Neural-network predictions for known or invented materials (not first-principles results)

Ti3Al5Cr3Sb3O30 (P21212) was studied in ML-HSE, where its predicted bandgap equals 3.0 eV.
Within ML-HSE, monoclinic TlBr2F (C2/m) is found to have a predicted bandgap of 2.4 eV.
monoclinic K2CaSnSe4 (P2/m) was studied in ML-HSE, where its predicted bandgap equals 0.8 eV.
tetragonal BeAl2C2 (P-4m2) was studied in ML-HSE, where its predicted bandgap equals 1.5 eV.
Within ML-HSE, orthorhombic Li2B3C2N (Cmcm) is found to have a predicted bandgap of 1.7 eV.
triclinic In3Ge2Bi3As2P5 (P-1) was studied in ML-HSE, where its predicted bandgap equals 0.0 eV.
Within ML-HSE, triclinic Ca23Hf3Ni3O30 (P-1) is found to have a predicted bandgap of 1.9 eV.
Within ML-HSE, tetragonal La2SbTe3 (P4/nmm) is found to have a predicted bandgap of 0.0 eV.
rhombohedral Cd3Fe2Te6 (R3) was studied in ML-GW (G₀W₀@HSE06), where its predicted bandgap equals 1.5 eV.
triclinic CdP2TeO8 (P-1) was studied in ML-HSE, where its predicted bandgap equals 5.1 eV.
Sc3InO6 (P-1) was studied in ML-HSE, where its predicted bandgap equals 5.3 eV.
hexagonal Al3NbO6 (P6_3/mmc) was studied in ML-DD-r2SCANH with spin-orbit coupling, where its predicted bandgap equals 3.5 eV.